Machine-learning estimates for possibly hypothetical materials (not calculations).

[ML-r2SCAN+rVV10] amorphous Si49Ge16S35 (remark: a learned potential made the glass): material density = 2.8 g/cm3
[ML-r2SCAN+rVV10 with HSE06 band edges] Nb2SiTe4 (P21/c), N on Te's site (remark: further charges may be stable): trap level Et − Ev (0/-) = 0.1 eV
[ML-GW (G0W0@r2SCAN)] Zr4Hf3ThTeSe23 (Pm, monoclinic): predicted band gap Eg = 1.0 eV
[ML-r2SCAN] InPd2Ba2 (P4/mbm, tetragonal), (1 0 0) surface plane: surface energy per unit area = 0.6 J/m²